Approximate values from a learned model for possibly hypothetical materials (not simulated directly).

* tetragonal ordered Ga0.75Al0.25P (I-42m), substitutional Ir impurity at the Ga site, growth conditions giving the lowest defect formation energy: ML-r²SCAN with HSE06 band edges (remark: further charges may be stable) formation energy with the Fermi level at midgap 2.71 eV
* monoclinic scandium orthoniobate (P2/c), substitutional Ga impurity at the Nb site: an ML model of the study of a defect (r²SCAN, against HSE06's band edges, with one trapped carrier's self-interaction removed) (remark: further charges may be stable) defect formation energy at mid-gap under the most favorable growth conditions 0.79 eV
* monoclinic Cu5Ag5Te4Se13 (P21), Cu on the Te site, growth conditions giving the lowest defect formation energy: ML-r²SCAN with HSE06 band edges (remark: further charges may be stable) formation energy with the Fermi level at midgap 1.00 eV
* orthorhombic Al2HfO5 (aluminum hafnium oxide) (Cmcm), substitutional Ta impurity at the Al site, growth conditions giving the lowest defect formation energy: ML-r²SCAN with HSE06 band edges (remark: further charges may be stable) formation energy with the Fermi level at midgap -0.85 eV
* ZnIn2SnP4 (I-42m), As on Sn's site: an ML model of the study of a defect (r²SCAN, against HSE06's band edges) (remark: further charges may be stable) defect formation energy at mid-gap under the most favorable growth conditions 1.10 eV
* rhombohedral Ca3Ge4S7 (R3), substitutional P impurity at the Ca site, growth conditions giving the lowest defect formation energy: ML-r²SCAN with HSE06 band edges (remark: further charges may be stable) formation energy with the Fermi level at midgap 1.33 eV
* GaAlN2 (P3m1), Cr on Ga's site, in the growth that favours it most: ML-r²SCAN with HSE06 band edges (remark: further charges may be stable) formation energy with the Fermi level at midgap 1.17 eV
* triclinic Ge7Si25 (P1), substitutional Sb impurity at the Ge site, growth conditions giving the lowest defect formation energy: ML-r²SCAN with HSE06 band edges (remark: further charges may be stable) formation energy with the Fermi level at midgap 0.66 eV
* rhombohedral MgPtF6 (magnesium platinum fluoride) (R-3), substitutional O impurity at the F site, growth conditions giving the lowest defect formation energy: ML-r²SCAN with HSE06 band edges (remark: further charges may be stable) formation energy with the Fermi level at midgap 1.74 eV
* tetragonal Cd8SeS3O4 (I-42d), missing S atom, growth conditions giving the lowest defect formation energy: ML-r²SCAN with HSE06 band edges (remark: further charges may be stable) formation energy with the Fermi level at midgap -0.28 eV
* monoclinic Bi2AsS2 (C2/m), substitutional F impurity at the S site, growth conditions giving the lowest defect formation energy: ML-r²SCAN+rVV10 with HSE06 band edges (remark: further charges may be stable) formation energy with the Fermi level at midgap 0.58 eV
* orthorhombic sulfurous anhydride (Pbca), substitutional Ni impurity at the S site, growth conditions giving the lowest defect formation energy: ML-r²SCAN+rVV10 with HSE06 band edges (remark: further charges may be stable) formation energy with the Fermi level at midgap 2.17 eV
* tetragonal ordered Ba0.5Ca0.5Te2 (P4/nbm), substitutional N impurity at the Te site, growth conditions giving the lowest defect formation energy: ML-r²SCAN+rVV10 with HSE06 band edges (remark: further charges may be stable) formation energy with the Fermi level at midgap 3.55 eV
* monoclinic YAl3N4 (yttrium aluminum nitride) (Cm), substitutional Si impurity at the N site: an ML model of the study of a defect (r²SCAN, against HSE06's band edges) (remark: further charges may be stable) defect formation energy at mid-gap under the most favorable growth conditions 2.23 eV
* monoclinic NaSiSe2 (C2/m), missing Se atom, growth conditions giving the lowest defect formation energy: ML-r²SCAN+rVV10 with HSE06 band edges (remark: further charges may be stable) formation energy with the Fermi level at midgap 1.31 eV
* CaMg2Sb2 (P-3m1), Mg vacancy, in the growth that favours it most: ML-r²SCAN+rVV10 with HSE06 band edges (remark: further charges may be stable) formation energy with the Fermi level at midgap 0.69 eV
* wurtz-stannite Ag2CdSiS4, H interstitial defect: an ML model of the study of a defect (r²SCAN, against HSE06's band edges) (remark: further charges may be stable) defect formation energy at mid-gap under the most favorable growth conditions 1.53 eV
* TeSeCl4 (Cc), Mg on Te's site: an ML model of the study of a defect (r²SCAN, against HSE06's band edges) (remark: further charges may be stable) defect formation energy at mid-gap under the most favorable growth conditions 1.30 eV
* AgBi2InS5 (C2/m), In on Ag's site, in the growth that favours it most: ML-r²SCAN+rVV10 with HSE06 band edges (remark: further charges may be stable) formation energy with the Fermi level at midgap 0.18 eV
* Cu2HgSiTe2S2 (C2), interstitial Ag: an ML model of the study of a defect (r²SCAN, against HSE06's band edges) (remark: further charges may be stable) defect formation energy at mid-gap under the most favorable growth conditions 1.14 eV
* orthorhombic lithium triniobate (Cmcm), substitutional Ag impurity at the Li site, growth conditions giving the lowest defect formation energy: ML-r²SCAN with HSE06 band edges (remark: further charges may be stable) formation energy with the Fermi level at midgap 0.05 eV
* cubic Ba4Al6O12Te (I-43m), substitutional N impurity at the O site: an ML model of the study of a defect (r²SCAN, against HSE06's band edges) (remark: further charges may be stable) defect formation energy at mid-gap under the most favorable growth conditions 1.48 eV
* K3VO3S (P21/m), Si on V's site, in the growth that favours it most: ML-r²SCAN with HSE06 band edges (remark: further charges may be stable) formation energy with the Fermi level at midgap 0.68 eV
* tetragonal garnet calcium metagermanate, missing Ge atom, growth conditions giving the lowest defect formation energy: ML-r²SCAN with HSE06 band edges (remark: further charges may be stable) formation energy with the Fermi level at midgap 5.32 eV
* BaNiC2 (Amm2), interstitial Fe: an ML model of the study of a defect (r²SCAN, against HSE06's band edges) (remark: further charges may be stable) defect formation energy at mid-gap under the most favorable growth conditions 3.17 eV
* Si (Cmcm), Rh on Si's site: an ML model of the study of a defect (r²SCAN, against HSE06's band edges) (remark: further charges may be stable) defect formation energy at mid-gap under the most favorable growth conditions 2.32 eV
* monoclinic NiMgGe2O6 (C2/c), Ni on the Mg site, growth conditions giving the lowest defect formation energy: ML-r²SCAN with HSE06 band edges (remark: further charges may be stable) formation energy with the Fermi level at midgap -0.03 eV
* SrAl2O(BO3)2 (R32), Zn on B's site, in the growth that favours it most: ML-r²SCAN with HSE06 band edges (remark: further charges may be stable) formation energy with the Fermi level at midgap 2.01 eV
* monoclinic Cu4CoGe2S7 (C2), S on the Cu site, growth conditions giving the lowest defect formation energy: ML-r²SCAN+rVV10 with HSE06 band edges (remark: further charges may be stable) formation energy with the Fermi level at midgap 2.43 eV
* orthorhombic HgSr2O2Se (Cmc21), missing O atom, growth conditions giving the lowest defect formation energy: ML-r²SCAN+rVV10 with HSE06 band edges (remark: further charges may be stable) formation energy with the Fermi level at midgap 1.16 eV
* V2O5 (Cc), Cr on V's site, in the growth that favours it most: ML-r²SCAN with HSE06 band edges (remark: further charges may be stable) formation energy with the Fermi level at midgap 0.60 eV
* orthorhombic ordered In2Se2.5S0.5 (Imma), In on the Se site, growth conditions giving the lowest defect formation energy: ML-r²SCAN+rVV10 with HSE06 band edges (remark: further charges may be stable) formation energy with the Fermi level at midgap -0.25 eV